Estimates for ideal, clean interfaces

ML-r2SCAN+rVV10 predicts that P21/m HfTe3(001)/P63mc CdSe(11-20) (remark: this method failed a lab check: work of separation) has an interface separation energy of 0.24 J m-2. ML-r2SCAN+rVV10 gives Ibam Ti6Ge5(010) on Fm-3m Cs2TeBr6(100) (remark: this method failed a lab check: work of separation) an interface separation energy of 0.43 J m-2. ML-r2SCAN+rVV10 predicts that C2/m Pt3Si(10-1)/P4/nmm PaAs2(001) has an interface separation energy of 2.11 J m-2. ML-r2SCAN+rVV10 gives F-43m LuNiSb(110)/R-3m KNdS2(10-14) an interface separation energy of 0.86 J m-2.